Estimates, from a fitted model

For each compound: ML-estimated band gap [electron volts]; ML-estimated thermal conductivity [W/(cm K)]; ML-estimated energy of formation [eV/atom]; ML-estimated Debye temperature [K]
K₀.₁Rb₁.₉Gd₄Cu₄S₉ is 2.0 0.011 -1.62 260
AlZn₀.₁Cd₀.₉BiTe is 0.75 0.020 -0.28 180
Ba2Ni0.05Co0.95WO6 is 2.5 0.029 -2.64 367
Ba₃Se₃O₁₀ is 5.0 0.018 -2.11 276
K₆Sr₄In₂SeS₉ is 3.1 0.010 -1.67 237
Bi₂S₂O₇ is 3.6 0.014 -1.36 270
Zn0.99Ga0.02Sb0.01Te0.98 is 2.1 0.080 -0.58 224
SrHf₄N₆O₂₄ is 4.5 0.019 -1.54 297
Br₆Pb₄S is 2.8 0.0038 -0.88 123
RbAsS2 is 2.4 0.012 -0.74 165
KGaS₂ is 3.7 0.028 -1.26 249
Rb₂ZnTe₂ (Ibam, orthorhombic) is 3.1 0.009 -1.02 141
Cs₅BiP₃.₈Sb₀.₂Se₁₂ is 1.8 0.0043 -0.75 129
CdGaScTe4 is 1.2 0.010 -0.76 172
Tm₀.₇₆Lu₀.₂₄VO₄ is 3.7 0.063 -3.17 417
AsSe₂ is 1.7 0.017 -0.11 166
Br₀.₆₃Cl₀.₃₇Li is 7.6 0.014 -1.93 295
Cs2NaYH6 (Fm-3m) is 4.0 0.015 -0.44 246
Ba₂Fe₀.₉₉Cr₀.₀₁Ge₂O₇ (P-42₁m, tetragonal) is 2.9 0.020 -2.44 343
CrVS₄ is 0.57 0.054 -0.88 332
Li₃DyBr₆ is 5.4 0.0062 -1.96 184
La₀.₅₁Bi₁.₄₉S₃ is 1.0 0.0065 -0.84 219
Al₂GePbSe₆ is 2.0 0.0071 -0.71 198
In₃AsTe₃ is 0.73 0.011 -0.40 172